Estimated by a model fitted to DFT

Q: What does ML-predicted HSE06 give for interstitial K paired with a K atom at an interstitial site in anatase TiO2 in I41/amd?
A: The neutral-state association energy is -0.07 eV.

Task: estimate the surrogate HSE06 result for Nb on Ga's site next to interstitial N in wurtzite GaN.
Answer: binding energy for E_F pinned at the conduction band's bottom 1.52 eV

Q: What does ML-estimated HSE06 give for the Al_Zr substitutional defect next to one Ag atom in place of a host Si atom in zircon, ZrSiO4?
A: The binding energy associated with Ag_Si(0) + Al_Zr(-1) → Ag_Si–Al_Zr(-1) is 1.12 eV.

Task: estimate the ML-HSE06 result for the interstitial S atom carrying total charge +2 in GaP in F-43m (zinc-blende).
Answer: long-range migration barrier 1.48 eV